Estimates, from a fitted model

ML-estimated bulk modulus [GPa]
Cd2CoSi2P5 | 89
Na2Os0.9Te0.1O4 | 51
Cs3F6In | 28.2
Cr0.95Co0.05H2O4 | 25.1
monoclinic Rb3AlO3 (C2/m) | 43.4
ZrMn1.88Co0.12 | 138
Co11As8 | 141
LuF2 | 88